ML-r2SCAN+rVV10 with HSE06 band edges gives cubic BaMoO3(100) deposited on cuprite Cu2O(110) (remark: this method failed a lab check) an electron barrier height of 0.66 eV.